Crystal & Symmetry & System & Theory & Remark & Result \\
\hline
rhombohedral Zn$_3$ScAs$_3$(0001) surface & R$\bar{3}$, #148 & - & ML-r²SCAN & - & surface formation energy 0.42 J m-2 \\
glassy Se$_{0.62}$Te$_{0.22}$Si$_{0.16}$ & - & - & ML-r2SCAN+rVV10 & a learned potential made the glass & Young's modulus 13.7 GPa \\
junction between ZnS and Zn$_{0.375}$Mg$_{0.625}$S$_{0.1875}$Se$_{0.8125}$, strained to GaP (110) & - & - & ML-HSE06+SOC & this method failed a lab check & conduction band step from ZnS to Zn$_{0.375}$Mg$_{0.625}$S$_{0.1875}$Se$_{0.8125}$ -0.08 eV \\
GaO$_{1.09}$N$_{0.27}$/GaN stack & - & - & ML-r2SCAN with hybrid band edges & a learned potential made the glass; this method failed a lab check & electron injection barrier 0.17 eV \\
hexagonal Ir$_2$LiB$_6$ & P6/mmm, #191 & - & ML-r²SCAN & - & bulk modulus 249 GPa \\
orthorhombic Tl$_4$Ti$_3$Cs$_2$Si$_6$O$_{21}$ & I222, #23 & - & ML-r2SCAN, quasi-harmonic to first order & - & r2SCAN-calculated average linear thermal expansivity at room temperature 9.8 10⁻⁶/K \\
tetragonal Ir$_8$Sn(3 0 1) surface & I4/mmm, #139 & - & ML-r²SCAN & - & E$_{ads}$(O) from r2SCAN 0.44 eV \\
tetragonal SnHgAg$_2$S$_4$(0 0 1) surface & I$\bar{4}$2m, #121 & - & ML-r²SCAN & - & E$_{ads}$(C) from r2SCAN 4.68 eV \\
junction between LaAl$_{0.75}$Sc$_{0.25}$O$_3$ and LaAlO$_3$, strained to AgNbO$_3$ (001) & - & - & an ML model of a dielectric-dependent hybrid+SOC & this method failed a lab check & conduction band step from LaAl$_{0.75}$Sc$_{0.25}$O$_3$ to LaAlO$_3$ -0.52 eV \\
tetragonal Re$_4$Ge$_7$ & P$\bar{4}$c2, #116 & - & ML-r²SCAN & - & hole effective mass m$_p$* 1.02 m₀ \\
Sr21Ca7Al4CrSn14 & P1 & Sr and Ca on each other's sites, charge: 0 & ML-r²SCAN & - & energy cost of swapping two nearby atoms -0.04 eV \\
junction between InAlAs (In fraction 0.75) and ZnCdSe (Zn fraction 0.3125), strained to InP (001) & - & - & ML-HSE06+SOC & this method failed a lab check & conduction band step from In$_{0.75}$Al$_{0.25}$As to Zn$_{0.3125}$Cd$_{0.6875}$Se -0.08 eV \\
orthorhombic C$_8$H$_{12}$B$_2$Se$_4$O$_5$ & P2$_1$2$_1$2, #18 & - & ML-r2SCAN+rVV10 & - & average electron effective mass 3.9 m₀ \\
Al0.5Ga0.5As/In0.125Al0.875P on GaAs(110) & - & - & ML-HSE06+SOC & this method failed a lab check & valence band step from In$_{0.125}$Al$_{0.875}$P to Al$_{0.5}$Ga$_{0.5}$As 0.60 eV \\
PbAu2CrO6 & P2/m & - & ML-r2SCAN+U & - & formation energy -0.97 eV per atom \\
Mo(111)/1L MoS$_2$ & - & - & ML-r2SCAN+rVV10 with HSE06 band edges & this method failed a lab check & Φ$_{Bn}$ 0.72 eV \\